Estimated by a model fitted to DFT

rhombohedral B13C2(0001)/cubic lanthanum monosulfide (100) by surrogate r²SCAN+rVV10 -> work of separation 1.89 J/m^2
Fm-3m Co(100) on Pm-3m LaMg(100) by surrogate r²SCAN+rVV10 -> work of separation 3.08 J/m^2
cubic LaCd(100)/rhombohedral calcium cyanamide (01-12) by surrogate r²SCAN+rVV10 (remark: this method failed a lab check: work of separation) -> work of separation 0.75 J/m^2
cubic V3Sb(100)/cubic rubidium hexachlorotellurate (110) by surrogate r²SCAN+rVV10 (remark: this method failed a lab check: work of separation) -> work of separation 1.3 J/m^2
Fd-3m LaRh2(111) on P6/mmm ZrB2(10-11) by surrogate r²SCAN+rVV10 -> work of separation 3.09 J/m^2
Pbcm TlF(100) on R-3c NaNO3(10-14) by surrogate r²SCAN+rVV10 -> work of separation 0.18 J/m^2
nickel(111) bonded to Pb-terminated lead titanate (100) by surrogate r²SCAN+rVV10 (remark: this method failed a lab check: a work of adhesion's change between two substrates) -> work of separation 1.13 J/m^2
Fm-3m Ca(110) on I41/a BaWO4(001) by surrogate r²SCAN+rVV10 (remark: this method failed a lab check: work of separation) -> work of separation 0.75 J/m^2
orthorhombic Ir2Si(010)/orthorhombic Y3TaO7(100) by surrogate r²SCAN+rVV10 (remark: this method failed a lab check: work of separation) -> work of separation 1.17 J/m^2
D0a TaNi3(001)/hexagonal beryllium(0001) by surrogate r²SCAN+rVV10 -> work of separation 4.29 J/m^2
titanium nitride (001) bonded to yttrium monosilicide (111) by surrogate r²SCAN+rVV10 (remark: this method has passed no lab check, and failed one on pairs that react) -> work of separation 1.24 J/m^2
orthorhombic SrNbO3(010)/hexagonal cadmium(10-10) by surrogate r²SCAN+rVV10 -> work of separation 1.14 J/m^2
fcc copper(100)/cubic rubidium fluoride (100) by surrogate r²SCAN+rVV10 (remark: this method failed a lab check: work of separation) -> work of separation 0.36 J/m^2
fcc thorium(110)/orthorhombic Cu2SnTe3(010) by surrogate r²SCAN+rVV10 -> work of separation 2.57 J/m^2
trigonal silicon ditelluride (10-10)/L21 Co2FeAl(110) by surrogate r²SCAN+rVV10 -> work of separation 2.11 J/m^2
I4/mmm TiH2(101) on R-3m CuRhO2(10-14) by surrogate r²SCAN+rVV10 (remark: this method failed a lab check: work of separation) -> work of separation 2.94 J/m^2
monoclinic Ni3Sn4(001)/tetragonal actinium oxychloride (001) by surrogate r²SCAN+rVV10 (remark: this method failed a lab check: work of separation) -> work of separation 0.42 J/m^2
trigonal tantalum hemicarbide (10-10)/fcc copper(100) by surrogate r²SCAN+rVV10 -> work of separation 4.3 J/m^2
cubic CoGa(110)/cubic TaIr3(100) by surrogate r²SCAN+rVV10 -> work of separation 4.75 J/m^2
tetragonal silver aluminum sulfide (101)/tetragonal digallium pentatelluride (121) by surrogate r²SCAN+rVV10 -> work of separation 0.62 J/m^2
Pm-3m HoHg(100) on P-43m Cu3TaTe4(100) by surrogate r²SCAN+rVV10 (remark: this method failed a lab check: work of separation) -> work of separation 1.98 J/m^2
tetragonal AlInAs2(001) [zincblende (100)]/hexagonal indium nitride (11-20) by surrogate r²SCAN+rVV10 -> work of separation 1.55 J/m^2
hexagonal AuSn(10-10)/cubic indium phosphide (100) by surrogate r²SCAN+rVV10 (remark: this method failed a lab check: work of separation) -> work of separation 1.34 J/m^2
rock-salt neodymium monotelluride (100)/cubic thorium mononitride (111) by surrogate r²SCAN+rVV10 -> work of separation 1.68 J/m^2
Imma Zn2SnO4(100) [spinel (110)] on Fm-3m PbSe(110) by surrogate r²SCAN+rVV10 -> work of separation 1.22 J/m^2
orthorhombic niobium monoboride (010)/rhombohedral RbPrSe2(10-14) by surrogate r²SCAN+rVV10 (remark: this method failed a lab check: work of separation) -> work of separation 1.49 J/m^2
Pnma GdScO3(001) on F-43m InSb(110) by surrogate r²SCAN+rVV10 -> work of separation 0.65 J/m^2
trigonal Co2AlSi2(11-20)/cubic silver oxide (100) by surrogate r²SCAN+rVV10 (remark: this method failed a lab check: work of separation) -> work of separation 2.89 J/m^2
fcc copper(111)/tetragonal Ti3Ge(101) by surrogate r²SCAN+rVV10 -> work of separation 3.17 J/m^2
β-Mo2N(001)/hexagonal tantalum disulfide (0001) by surrogate r²SCAN+rVV10 -> work of separation 2.1 J/m^2
rock-salt terbium arsenide (100)/monoclinic alumina(100) by surrogate r²SCAN+rVV10 (remark: this method failed a lab check: work of separation) -> work of separation 0.48 J/m^2
P-6m2 WC(10-10) on I4/mmm Hf3Te2(001) by surrogate r²SCAN+rVV10 -> work of separation 0.58 J/m^2